# Output of a DFT surrogate for real and hypothetical materials (not first-principles results)

ML-r²SCAN gives Cd2PrSbO6 (space group P-1, No. 2) an E_ZPE of 57.1 meV/atom.

ML-r2SCAN+rVV10 predicts that C12H21BrO3 (space group P-1, No. 2) has an E_ZPE of 209 meV/atom.

ML-r2SCAN+U gives Pa2Mn4InBiO16 (space group Pc, No. 7) an E_ZPE of 68.2 meV/atom.

ML-r2SCAN+rVV10 gives Zn3Se2S (space group P3m1, No. 156) an E_ZPE of 32.4 meV/atom.

ML-r2SCAN+rVV10 gives Ba3Sc2As4 (space group C2/m, No. 12) an E_ZPE of 24.4 meV/atom.

ML-r2SCAN+rVV10 gives AgZn2InS4 (space group Cm, No. 8) an E_ZPE of 35.3 meV/atom.

ML-r²SCAN gives Pd4(SO4)Te (space group P213, No. 198) an E_ZPE of 52.6 meV/atom.

ML-r²SCAN predicts that Sc2ZrS5 (space group Pnma) has an E_ZPE of 41.7 meV/atom.

ML-r²SCAN predicts that CaZrF6 (space group R-3) has an E_ZPE of 47.6 meV/atom.

ML-r2SCAN+rVV10 predicts that Zn2P2O6 (space group C2/m) has an E_ZPE of 87 meV/atom.

ML-r²SCAN gives NbCu3 (space group Pmmn) an E_ZPE of 31.8 meV/atom.

ML-r2SCAN+U predicts that CaHgPd2F12 (space group I-42m, No. 121) has an E_ZPE of 53.4 meV/atom.

ML-r²SCAN predicts that GaSiP (space group R3m, No. 160) has an E_ZPE of 51.6 meV/atom.

ML-r2SCAN+rVV10 gives Y2CdSiTe4S2 (space group Fd-3m, No. 227) an E_ZPE of 28.0 meV/atom.

ML-r²SCAN predicts that MgCd3Hg4P16 (space group P-3m1) has an E_ZPE of 41.9 meV/atom.

ML-r²SCAN gives La3In5O12 (space group Ia-3d, No. 230) an E_ZPE of 54.9 meV/atom.

ML-r2SCAN+rVV10 predicts that Sb4S3Se3 (space group Cm) has an E_ZPE of 25.3 meV/atom.

ML-r²SCAN predicts that Mn2Ti3N3 (space group I4/mmm, No. 139) has an E_ZPE of 65.1 meV/atom.

ML-r2SCAN+rVV10 predicts that NaBaP (space group P-62m, No. 189) has an E_ZPE of 26.3 meV/atom.

ML-r²SCAN predicts that Mo2GaZr (space group P63/mmc) has an E_ZPE of 31.5 meV/atom.

ML-r2SCAN+rVV10 gives Ti2ZrO6 (space group C2/m, No. 12) an E_ZPE of 71.5 meV/atom.

ML-r²SCAN predicts that MnSiP (space group Pnma, No. 62) has an E_ZPE of 57.2 meV/atom.

ML-r2SCAN+rVV10 predicts that ZnInAlSSe3 (space group P1, No. 1) has an E_ZPE of 34.4 meV/atom.

ML-r²SCAN predicts that Ba2Cd2As2O (space group C2/m) has an E_ZPE of 24.6 meV/atom.